Estimated by a model fitted to DFT

ML-r2SCAN+rVV10 predicts that trigonal BaMg2As2(0001) covered by cubic AgCl(110) has a work per unit area to separate the interface into two free surfaces of 1.3 J m⁻².

ML-r2SCAN+rVV10 predicts that orthorhombic ZrTe5(010) covered by 1T-PtTe2(0001) has a work per unit area to separate the interface into two free surfaces of 0.3 J m⁻².

ML-r2SCAN+rVV10 predicts that tetragonal W5Si3(110) covered by cubic Mo3Ga(110) has a work per unit area to separate the interface into two free surfaces of 5.4 J m⁻².

ML-r2SCAN+rVV10 predicts that P3121 GeO2(10-11) on Fm-3m Na2Te(110) has a work per unit area to separate the interface into two free surfaces of 1.2 J m⁻².

ML-r2SCAN+rVV10 predicts that β-NaN3(11-20) covered by cubic V3Sb(100) (remark: this method failed a lab check: work of separation) has a work per unit area to separate the interface into two free surfaces of 0.9 J m⁻².

ML-r2SCAN+rVV10 predicts that cubic PbS(110) covered by cubic Ag3PO4(110) has a work per unit area to separate the interface into two free surfaces of 1 J m⁻².

ML-r2SCAN+rVV10 predicts that Im-3m Fe(110) on P213 ZrOS(110) (remark: this method failed a lab check: work of separation) has a work per unit area to separate the interface into two free surfaces of 2 J m⁻².

ML-r2SCAN+rVV10 predicts that β′-TaRu(101) covered by NaTl-type LiGa(100) has a work per unit area to separate the interface into two free surfaces of 2.8 J m⁻².

ML-r2SCAN+rVV10 predicts that Na(110) on SrVO3(110) (cubic perovskite structure) (remark: this method has passed no lab check, and failed one on pairs that react) has a reversible work per unit area to separate the interface into two free surfaces of 0.9 J m⁻².

ML-r2SCAN+rVV10 gives fcc Ag(100) covered by tetragonal TiAl(110) a work per unit area to separate the interface into two free surfaces of 2.9 J m⁻².

ML-r2SCAN+rVV10 predicts that cubic SrPd2(100) covered by hexagonal ScB2(0001) has a work per unit area to separate the interface into two free surfaces of 3.5 J m⁻².

ML-r2SCAN+rVV10 predicts that cubic ZrC(100) covered by B2 TbMg(100) has a work per unit area to separate the interface into two free surfaces of 2.3 J m⁻².

ML-r2SCAN+rVV10 predicts that cubic HfO2(110) covered by cubic GaN(110) has a work per unit area to separate the interface into two free surfaces of 1.7 J m⁻².

ML-r2SCAN+rVV10 predicts that Cmcm YGe3(010) on Fm-3m AcH2(110) has a work per unit area to separate the interface into two free surfaces of 1.7 J m⁻².

ML-r2SCAN+rVV10 predicts that β′-NbRu(111) covered by tetragonal MoO2(101) has a work per unit area to separate the interface into two free surfaces of 3.3 J m⁻².

ML-r2SCAN+rVV10 predicts that cubic Dy2O3(110) covered by orthorhombic HfSi(210) (remark: this method failed a lab check: work of separation) has a work per unit area to separate the interface into two free surfaces of 1.4 J m⁻².

ML-r2SCAN+rVV10 gives hexagonal Hf(0001) covered by hexagonal Ho(10-11) a work per unit area to separate the interface into two free surfaces of 2.9 J m⁻².

ML-r2SCAN+rVV10 predicts that hexagonal Co(10-10) covered by cubic LaRh2(111) has a work per unit area to separate the interface into two free surfaces of 2.8 J m⁻².

ML-r2SCAN+rVV10 gives R-3m Bi(0001) on F-43m BP(110) (remark: this method failed a lab check: work of separation) a work per unit area to separate the interface into two free surfaces of 0.5 J m⁻².

ML-r2SCAN+rVV10 predicts that rhombohedral InSe(0001) covered by orthorhombic ZrSi(001) (remark: this method failed a lab check: work of separation) has a work per unit area to separate the interface into two free surfaces of 0.8 J m⁻².

ML-r2SCAN+rVV10 predicts that tetragonal AgYTe2(100) covered by bcc Mo(100) (remark: this method failed a lab check: work of separation) has a work per unit area to separate the interface into two free surfaces of 2.2 J m⁻².

ML-r2SCAN+rVV10 gives β-PbF2(111) covered by tetragonal PtS(100) a work per unit area to separate the interface into two free surfaces of 0.7 J m⁻².

ML-r2SCAN+rVV10 predicts that SiO2(001) [P4_12_12] covered by hexagonal ZrNi3(10-11) (remark: this method failed a lab check: work of separation) has a work per unit area to separate the interface into two free surfaces of 2.7 J m⁻².

ML-r2SCAN+rVV10 gives hexagonal LiPd(10-10) covered by trigonal TiTe2(0001) a work per unit area to separate the interface into two free surfaces of 1.5 J m⁻².